All results below come from a machine-learned surrogate that estimates what the named method would give; none is a calculation or measurement. Some random noise has been added.

Result for the complex formed by a selenium-on-carbon substitution and cobalt at an interstitial site in 3C-SiC (F$\bar{4}$3m, No. 216), surrogate HSE level, binding energy (positive if they attract) (between neutral defects): about 0.50 eV.
Here the relaxed work of separation (impurity left on the energetically preferred surface) for Ga-terminated 211 MAX-type Ti<sub>2</sub>GaC(0001) covered first with 3.5 atoms of Mg per square nanometre and then with Ti(0001) (remark: this method has passed no lab check, and failed one on pairs that react) is given by surrogate r²SCAN+rVV10 as 3.02 J/m².
Based on surrogate HSE, the complex binding energy for neutral pair from neutral constituents (positive if bound) for a defect pair of a N interstitial and a Pd interstitial (N_i–Pd_i) in CaF2 (Fm-3m) is estimated at 5.85 eV.
The entry for an extra Al atom between lattice sites placed at the TaAl<sub>3</sub>-on-Si(001) interface (remark: an idealized interface) records the surrogate r²SCAN bulk-to-interface segregation energy as about -1.5 eV.
What does surrogate r²SCAN give for the segregation energy (negative when the best interface site is more stable than a site inside the semiconductor) of one N atom in an interstitial position at the Si(001) face beneath a layer of Pt<sub>3</sub>Ga (remark: an idealized interface)? -1.28 eV.
For the (Cr_{Si} + Hᵢ) complex in zinc-blende Si₀.₅Ge₀.₅ (F-43m, alloy with ordered site occupancy), the binding energy of the complex for neutral defects (energy released on pairing) expected from surrogate HSE is 2.2 eV.
According to surrogate r²SCAN, the relaxed interfacial work of separation for SiO<sub>2</sub>(0001) (quartz type) coated with W(110), with S at 9.7 atoms per nm² at the boundary (remark: not checked against measurements) equals 0.0 J/m².
Density functional theory with surrogate HSE puts the vacancy-dopant cluster binding energy (amount by which the neutral cluster lies below all its isolated neutral parts) for a vacancy decorated with two B and two P on adjacent substitutional sites in α-germanium at about 2.7 eV.
According to surrogate r²SCAN+rVV10, the relaxed work of adhesion for lithium niobate-type LiTaO<sub>3</sub>(10-10) coated with Nb(110), with 5.0 atoms of Al per square nanometre at the boundary (remark: this method failed a lab check: a work of adhesion's change between two substrates) equals about 1.9 J/m².
Surrogate HSE predicts the association energy (energy released on pairing, with all species neutral) for one Ga atom in place of a host Mo atom paired with an adsorbed Na atom at nearest-neighbour distance in 1L-MoSe<sub>2</sub> to be 2.00 eV.
For Co on Si's site next to Li on Si's site in zinc-blende SiGe (F-43m, an ordered alloy), we find the surrogate HSE binding energy E_b for neutral pair from neutral constituents (positive means attraction) to be about 0.8 eV.
We consider Be at a site normally held by Si at an interface site in the Pd<sub>3</sub>B (relaxed from COD 1511295)/Si(001) stack (remark: an idealized interface), for which the surrogate r²SCAN best-site segregation energy (interface minus semiconductor interior) is about -2.2 eV.
The value we adopt for the surrogate HSE association energy (energy released on pairing) for neutral defects of a pair made of aluminum-site copper and aluminum-site ruthenium in θ-Al₂O₃ is about 1.11 eV.
